Task: estimate the ML-r2SCAN+rVV10 with HSE06 band edges result for NiAl (110) on SrMoO4 (112) (scheelite type).
Answer: Φ_Bn 0.85 eV

Q: What does ML-r²SCAN give for the (210) face of Ag2CaSiS4 in Pna21?
A: The surface energy σ is 0.38 J/m2.

Task: estimate the ML-HSE06 result for Rb8Ge2Se3SBr2O7 in P-1.
Answer: predicted band-gap energy 3.52 eV

Task: estimate the ML-r2SCAN+rVV10 result for amorphous Nb0.78Ta0.22O2.5 (remark: a learned potential made the glass).
Answer: mass density ρ_m 4.79 g cm⁻³